Estimates for ideal, clean interfaces

[surrogate r2SCAN+rVV10] Pnma Co2Si(100) on Fm-3m HfN(100): work of separation = 4.4 J m-2
[surrogate r2SCAN+rVV10] InGaN2(100) [wurtzite (11-20)]/ZnSe(100) interface: work of separation = 1.6 J m-2
[surrogate r2SCAN+rVV10] V3B4(001)/CaSO4(010) interface (remark: this method failed a lab check: work of separation): work of separation = 1 J m-2
[surrogate r2SCAN+rVV10] BaPd(010)/TaB2(10-12) interface: work of separation = 2.3 J m-2
[surrogate r2SCAN+rVV10] MoO3(100)/InPO4(011) interface: work of separation = 0.2 J m-2
[surrogate r2SCAN+rVV10] SrPd2(100)/Xe(110) interface (remark: this method failed a lab check: work of separation): work of separation = 0.3 J m-2
[surrogate r2SCAN+rVV10] Pm-3m ScAl3(111) on Pm-3n W(100): work of separation = 4.2 J m-2
[surrogate r2SCAN+rVV10] P63/mmc Ti3Al(10-10) on F-43m ZnSe(100) (remark: this method failed a lab check: work of separation): work of separation = 2.4 J m-2
[surrogate r2SCAN+rVV10] Ba3P2O8(0001)/Al4C3(0001) interface: work of separation = 0.5 J m-2
[surrogate r2SCAN+rVV10] Mg(0001)/ZrB12(111) interface: work of separation = 4.1 J m-2
[surrogate r2SCAN+rVV10] tetragonal GeO2(110)/Pb2OClF(001) interface: work of separation = 1 J m-2
[surrogate r2SCAN+rVV10] Y(0001) on PbWO4(001) (scheelite structure) (remark: this method failed a lab check: a work of adhesion's change between two substrates): work of separation = 2.1 J m-2